Formula	Symmetry	System	Method	Remark	Result
amorphous La52Ta48 oxide	-	-	ML-DFT (r2SCAN)	a learned potential made the glass	static dielectric constant ε_0 21
TaPdPt6	P4/mmm	-	ML-DFT (r2SCAN)	-	B_0 262 GPa
rubidium sodium cobalt hydride (Rb2NaCoH6)	No. 164	-	ML-hybrid DFT (HSE06)	-	predicted band-gap energy 4.3 eV
Ba0.5Pb0.5TiO3/PbHf0.25Ti0.75O3 on KTaO3(001)	-	-	an ML model of a dielectric-dependent hybrid + SOC	this method failed a lab check	conduction-band offset (PbHf0.25Ti0.75O3 minus Ba0.5Pb0.5TiO3) 0.0 eV
gold scandium selenide (AuSc6Se5)	No. 12	-	ML-DFT (LDA)	-	predicted band-gap energy 0.0 eV
1L-BiOI on an Y(10-10) electrode	-	-	ML-r²SCAN+rVV10 with HSE06 band edges	this method failed a lab check	n-type SBH -0.7 eV
Ca3B2N4	No. 58	-	ML-DFT (r2SCAN)	-	electron band mass 0.5 m0
glassy TiO2-SiO2-ZnO (27 mol% SiO2 and 6 mol% ZnO, balance TiO2)	-	-	ML-r²SCAN+rVV10	a learned potential made the glass	ΔE_f -3.1 eV atom⁻¹
1L-BiOBr on a ZrTe2 electrode	-	-	ML-r²SCAN+rVV10	-	unrelaxed W_sep 0.2 J m⁻²
Ag2ZnGeTe3Se	No. 8	native Se interstitial (Se_i)	an ML model of the study of a defect (r²SCAN+rVV10, against HSE06's band edges)	further charges may be stable	energy of formation of the defect with the Fermi energy at the gap centre, in the growth limit that favours it 1.5 eV
copper cadmium lanthanum sulfide (CuCdLaS3)	No. 8	vacancy on the Cd sublattice (VCd)	ML-r²SCAN with HSE06 band edges	further charges may be stable	transition level ε(-/0) measured from the VBM 0.3 eV
Ag2BeSiSe4	No. 82	Se-on-Si antisite (SeSi), in the growth that favours it most	ML-r²SCAN with HSE06 band edges	further charges may be stable	E_form (E_F at midgap) 1.5 eV
barium calcium silver fluoride (BaCaAg12F16)	No. 148	-	ML-DFT (r2SCAN)	-	ε_s 12
CdSe	Pm-3n	Se migration by the vacancy mechanism, charge: -2, path: the easiest	ML-r²SCAN+rVV10 on a learned potential's paths	-	migration energy 0.8 eV
β-Al1.5Ga0.5O3/β-AlIn0.5Ga0.5O3 on β-Ga2O3(−201)	-	-	an ML model of a dielectric-dependent hybrid + SOC	this method failed a lab check	valence-band offset (β-Al1.5Ga0.5O3 minus β-AlIn0.5Ga0.5O3) -0.6 eV
U6CoI4O28	No. 2	-	ML-r²SCAN+U and HSE06	-	electronic contribution to the dielectric constant 4.1